According to ML-r²SCAN, calcium cadmium arsenide (Ca₂CdAs₂) (space group Pmmn) has an ion-clamped dielectric constant (r²SCAN) of 9.4. At the ML-r²SCAN level, Ca₆Y₂As₃N₃ (space group P6₃mc) shows a hole effective mass of 0.44 mₑ.